# Machine-learning estimates for possibly hypothetical materials

With ML-r2SCAN+rVV10, we obtain for Cd(0001) on Na2O(110) (antifluorite structure) (remark: this method failed a lab check) a work of separation W_sep of 0.85 J m⁻².
Calculations on LaOCl(001) with a Tl(0001) overlayer with ML-r2SCAN+rVV10 (remark: this method failed a lab check) yield a work of separation W_sep of 0.29 J m⁻².
Calculations on N-terminated MoN(11−20) with a Mg(0001) overlayer with ML-r2SCAN+rVV10 (remark: this method failed a lab check) yield a work of separation W_sep of 1.76 J m⁻².
Calculations on NaTaO3(001) with a Zn(0001) overlayer with ML-r2SCAN+rVV10 (remark: this method failed a lab check) yield a work of separation W_sep of 0.53 J m⁻².